Values estimated by a neural network for real and hypothetical materials

Within an ML model of the study of adsorption in HSE06+D4 (starting from r²SCAN's structures), Ta4Cu2N(100) surface in Fd-3m, No. 227 is found to have an energy of adsorption of CO from the D4-corrected HSE06 hybrid functional of -3.27 eV. Within ML-DFT (r2SCAN), the (10-1) surface of Mn3Nb2Ge4 in P21/c is found to have a WF of 4.31 eV.